Surrogate-model predictions

SnO (P4/nmm), Co migration by the interstitial mechanism, tetragonal, charge +2 by ML-r2SCAN -> migration barrier 0.62 eV
lanthanum aluminium oxide (LaAlO3) (R-3c), Ta_{i} diffusion, rhombohedral, net charge +5 by surrogate r2SCAN -> migration barrier 3.5 eV
zirconium(IV) oxide (ZrO2) (P4_2/nmc), In_{i} diffusion, tetragonal, triply positive by estimated r2SCAN -> migration barrier 2.17 eV
lithium metatantalate (LiTaO3) (R3c), S–vacancy pair moving on the O sublattice, rhombohedral, net charge 0 by surrogate r2SCAN -> migration barrier 3.44 eV
calcium difluoride (CaF2) (Fm-3m), Se_{i} diffusion, fluorite-type, doubly negative by ML-estimated r2SCAN -> migration barrier 1.14 eV
CdTe (F-43m), Mn migration by the interstitial mechanism, zinc-blende, charge 0 by surrogate HSE06 -> migration barrier 0.46 eV
yttrium aluminium garnet (Y3Al5O12) (Ia-3d), W_{i} diffusion, garnet, doubly positive by ML-predicted HSE06 -> migration barrier 1.4 eV
zinc monoselenide (ZnSe) (F-43m), Co_{i} diffusion, zinc-blende, singly positive by ML-r2SCAN -> migration barrier 0.43 eV
InGaAs2 (indium gallium arsenide) (P-4m2), Ru_{i} diffusion, ordered zinc-blende, singly positive by ML-estimated r2SCAN -> migration barrier 0.54 eV
carbon (C) (Fd-3m), Re_{i} diffusion, diamond-cubic, singly positive by surrogate r2SCAN -> migration barrier 3.81 eV
germanium(IV) oxide (GeO2) (P3_121), H_{i} diffusion, α-quartz, singly negative by ML-HSE06 -> migration barrier 0.68 eV
elemental silicon (Si) (Fd-3m), Cr_{i} diffusion, diamond-cubic, singly positive by ML-predicted r2SCAN -> migration barrier 0.79 eV
Al2O3 (R-3c), Nb migration by the interstitial mechanism, corundum, charge +2 by estimated HSE06 -> migration barrier 3.24 eV
zinc telluride (ZnTe) (F-43m), He_{i} diffusion, zinc-blende, net charge 0 by ML-HSE06 -> migration barrier 0.57 eV
yttrium sesquioxide (Y2O3) (Ia-3), B_{i} diffusion, bixbyite, triply positive by ML-predicted r2SCAN -> migration barrier 1.89 eV
MgO (Fm-3m), Sr migration by the vacancy mechanism, rock-salt, on Mg's site, paired with a vacancy of Mg, charge -2 by estimated r2SCAN -> migration barrier 2.49 eV
yttrium oxide fluoride (YOF) (R-3m), Pt_{i} diffusion, rhombohedral, doubly positive by surrogate r2SCAN -> migration barrier 2.09 eV
SiC (P63mc), In migration by the interstitial mechanism, 4H, charge +3 by ML-HSE06 -> migration barrier 2.13 eV
gallium sesquioxide (Ga2O3) (C2/m), Se_{i} diffusion, β-phase, doubly positive by surrogate r2SCAN -> migration barrier 0.75 eV